Estimates for ideal, clean interfaces

compound; theory; remark; result
Im-3m Nb(110) on P42/mnm FeGa3(001); ML-r2SCAN+rVV10; this method failed a lab check: work of separation; interface separation energy 3.5 J/m²
Fm-3m Au(110) on Pm-3n Mo3Si(110); ML-r2SCAN+rVV10; -; interface separation energy 3.99 J/m²
film of cubic CoSi(110) on tetragonal Hf3Te2(001); ML-r2SCAN+rVV10; -; interface separation energy 0.5 J/m²
film of cubic RhSi(111) on rhombohedral RbLuO2(10-14); ML-r2SCAN+rVV10; this method failed a lab check: work of separation; interface separation energy 1.07 J/m²
film of fcc Au(110) on tetragonal TaTe4(110); ML-r2SCAN+rVV10; -; interface separation energy 0.89 J/m²
film of bcc Li(100) on orthorhombic InI(010); ML-r2SCAN+rVV10; this method failed a lab check: work of separation; interface separation energy 0.63 J/m²
Pnma Co2Si(100) on P4/mbm Hf3Si2(100); ML-r2SCAN+rVV10; -; interface separation energy 6 J/m²
film of cubic ZnGa2O4(110) on cubic HfO2(110); ML-r2SCAN+rVV10; -; interface separation energy 1.99 J/m²
Pm-3m LaPb3(100) on Pnma IrGe(001); ML-r2SCAN+rVV10; -; interface separation energy 2.12 J/m²
P63/mmc Cd(0001) on Fd-3m YPt2(110); ML-r2SCAN+rVV10; -; interface separation energy 2.34 J/m²
film of cubic TaC(100) on rhombohedral MgPSe3(0001); ML-r2SCAN+rVV10; this method failed a lab check: work of separation; interface separation energy 0.65 J/m²
P42/mnm MnF2(101) on Cmcm MgTi2O5(001); ML-r2SCAN+rVV10; -; interface separation energy 1.07 J/m²
film of cubic HfRu(111) on CrB-type NiB(111); ML-r2SCAN+rVV10; -; interface separation energy 4.34 J/m²
film of trigonal CaMg2N2(10-11) on orthorhombic AlInN2(010) [wurtzite (10-10)]; ML-r2SCAN+rVV10; -; interface separation energy 1.31 J/m²
film of monoclinic ZrSe3(101) on cubic BaO(100); ML-r2SCAN+rVV10; -; interface separation energy 0.5 J/m²
film of AuCu3-type TmIn3(100) on cubic NaBr(110); ML-r2SCAN+rVV10; this method failed a lab check: work of separation; interface separation energy 0.52 J/m²
film of cubic LuMg(100) on orthorhombic Sb2S3(100); ML-r2SCAN+rVV10; this method failed a lab check: work of separation; interface separation energy 4.27 J/m²
Fm-3m Mg2Sn(110) on P21/m HfSe3(001); ML-r2SCAN+rVV10; -; interface separation energy 0.69 J/m²
Pt(111)/SrHfO3(001) interface; ML-r2SCAN+rVV10; this method failed a lab check: a work of adhesion's change between two substrates; work of interfacial separation per unit area 1.47 J/m²
film of rhombohedral RhF3(01-12) on rhombohedral MgB9N(0001); ML-r2SCAN+rVV10; -; interface separation energy 2.73 J/m²
film of tetragonal HfSiS(001) on tetragonal W2B(211); ML-r2SCAN+rVV10; -; interface separation energy 1.78 J/m²
Cmcm FeAl6(100) on Fddd BaAu2P4(001); ML-r2SCAN+rVV10; this method failed a lab check: work of separation; interface separation energy 1.96 J/m²
P-3m1 Ti2O(10-10) on I4/mcm CuAl2(101); ML-r2SCAN+rVV10; -; interface separation energy 3.52 J/m²
film of orthorhombic CoGe2(111) on cubic AlAs(110); ML-r2SCAN+rVV10; this method failed a lab check: work of separation; interface separation energy 1.21 J/m²
P213 PdGa(100) on P21 HfZrO4(001) [ferroelectric hafnia (100)]; ML-r2SCAN+rVV10; this method failed a lab check: work of separation; interface separation energy 1.14 J/m²
film of bcc Mo(110) on tetragonal Ni3P(100); ML-r2SCAN+rVV10; -; interface separation energy 4.34 J/m²
Pnma Ni2Ge(101) on I4/mmm SrGa4(101); ML-r2SCAN+rVV10; -; interface separation energy 2.67 J/m²
film of hexagonal HfB2(0001) on zircon-type TaBO4(100); ML-r2SCAN+rVV10; this method failed a lab check: work of separation; interface separation energy 3.06 J/m²
film of cubic ZrRh3(100) on cubic Cu3TaSe4(110); ML-r2SCAN+rVV10; this method failed a lab check: work of separation; interface separation energy 2.24 J/m²
Pm-3m YPt3(100) on F-43m AlAs(110); ML-r2SCAN+rVV10; this method failed a lab check: work of separation; interface separation energy 3.3 J/m²
Fd-3m MgCu2(100) on P4/nmm ZrSiSe(001); ML-r2SCAN+rVV10; -; interface separation energy 1.2 J/m²
P6/mmm SrAg5(10-10) on Fm-3m ScSb(100); ML-r2SCAN+rVV10; -; interface separation energy 1.24 J/m²